{"formula": "K₂TaSb₃O₁₁", "sg": "P1", "xc": "ML-DFT-r2SCAN", "compression modulus [GPa]": 114}
{"formula": "BaLa2Ga2As4", "sg": "C2/c", "xc": "ML-DFT-r2SCAN", "compression modulus [GPa]": 55}
{"formula": "MgBeSn₂Sb₄", "sg": "I4̄", "xc": "ML-DFT-r2SCAN", "compression modulus [GPa]": 46.2}
{"formula": "potassium tetraiodozincate", "sg": "P2₁/m", "xc": "ML-r2SCAN+rVV10", "compression modulus [GPa]": 12.3}